Surrogate-model predictions for materials that may not exist (not simulated directly)

[ML-DFT (r2SCAN)] TiZrTh2Hf2N8 [P3m1, No. 156], (11-20)-oriented surface: meta-GGA (r2SCAN) adsorption energy for *N = 0.21 eV